Estimates for ideal, clean interfaces

According to ML-predicted r2SCAN+rVV10, cubic HfW2(100) on top of cubic BaF2(111) (remark: this method failed a lab check: work of separation) has an interface separation energy of 1.16 J/m^2. According to ML-predicted r2SCAN+rVV10, cubic HoHg(100) on top of cubic LuIr2(111) has an interface separation energy of 3.93 J/m^2. According to ML-predicted r2SCAN+rVV10, hexagonal MoSe2(0001) on top of orthorhombic OsP2(001) has an interface separation energy of 0.88 J/m^2. According to ML-predicted r2SCAN+rVV10, trigonal Ta2N(10-10) on top of hexagonal PtSn(10-10) has an interface separation energy of 2.64 J/m^2. At the ML-predicted r2SCAN+rVV10 level, Fd-3m PrMg2(110) on P63/mmc AgCoO2(10-10) (remark: this method failed a lab check: work of separation) shows an interface separation energy of 2.88 J/m^2. At the ML-predicted r2SCAN+rVV10 level, cubic TmNiSb(110) on top of cubic GaSb(110) shows an interface separation energy of 1.94 J/m^2. According to ML-predicted r2SCAN+rVV10, monoclinic Ni5Ge3(110) on top of tetragonal MoO2(100) has an interface separation energy of 1.14 J/m^2. According to ML-predicted r2SCAN+rVV10, orthorhombic Ni2Si(101) on top of cubic Ag(110) has an interface separation energy of 2.47 J/m^2.